Predictions of a model fitted to DFT for real and hypothetical materials.

[ML-r²SCAN] Au(Al) alloy at 550 K: grain boundary segregation free energy = -0.29 eV
[ML-r²SCAN] Bi in Ni at 450 K: grain boundary segregation free energy = -1.16 eV